{"compound": "I2MoO2", "space_group": "C2/c, no. 15", "system": "neutral O monovacancy, under oxygen-rich conditions", "method": "ML-DFT-r2SCAN", "ΔE_f [eV]": 3.66}
{"compound": "Ru2Si2SrTa", "space_group": "P-3m1, no. 164", "method": "ML-DFT-r2SCAN", "ΔH_f [eV/atom]": -0.60}
{"compound": "amorphous Zr30Hf25Al25Ta20 oxide", "method": "ML-r2SCAN+rVV10", "remark": "a learned potential made the glass", "per-atom formation energy [eV/atom]": -3.43}
{"compound": "CoPd5Te24Ti12", "space_group": "R-3, no. 148", "method": "ML-DFT-r2SCAN", "ΔH_f [eV/atom]": -0.69}
{"compound": "Au2BiGa", "space_group": "Pmmn, no. 59", "method": "ML-DFT-r2SCAN", "predicted energy band gap [eV]": 0.00}
{"compound": "PtSb2Sn", "space_group": "Fd-3m, no. 227", "method": "ML-r2SCAN+rVV10", "ΔH_f [eV/atom]": -0.26}
{"compound": "Ca6S4Te", "space_group": "Cmcm, no. 63", "system": "(001) face", "method": "ML-DFT-r2SCAN", "surface energy σ [J/m^2]": 0.65}
{"compound": "CuNd2O4", "space_group": "Cmce, no. 64", "system": "(100) face, from the bulk band edges", "method": "ML-DFT-r2SCAN", "remark": "4f levels left out", "ionisation energy [eV]": 5.59}
{"compound": "Ag2Mg3", "space_group": "I4/mmm, no. 139", "system": "(110) face", "method": "ML-DFT-r2SCAN", "work function φ [eV]": 4.02}
{"compound": "Sn3Te2S", "space_group": "Immm", "method": "ML-DFT-r2SCAN", "bulk elastic modulus [GPa]": 47.0}
{"compound": "IrPt on amorphous ZrO2 with 4.5 O/nm² between them", "method": "ML-DFT-r2SCAN", "remark": "a learned potential made the glass; this method failed a lab check", "effective workfunction Φ_eff [eV]": 5.68}
{"compound": "AsSbTe3", "space_group": "P31c, no. 159", "system": "(10-11) face", "method": "an ML model of the study of adsorption in HSE06+D4 (starting from r2SCAN's structures)", "HSE06-D4 adsorption energy of H2O [eV]": -0.34}